Estimated by a model fitted to DFT

erbium(0001) with a pentamolybdenum trisilicide (101) overlayer by surrogate r2SCAN+rVV10 => W_sep 3.53 J m-2
magnesium germanide (110) with a nickel diantimonide (101) overlayer by surrogate r2SCAN+rVV10 (remark: this method failed a lab check: work of separation) => W_sep 1.21 J m-2